Machine-learning estimates, not calculations

According to ML-predicted r2SCAN+rVV10, marcasite-type NiSb₂ (101) grown on hexagonal CuAlO₂ (101̄0) (remark: this method failed a lab check: work of separation) has a work of separation of 0.48 J m⁻².